Surrogate-model predictions

MAX-phase Ti₂GaN (0001)/B2 YAg (110) junction; ML-r2SCAN+rVV10; work of separation W_sep 3.03 J m⁻²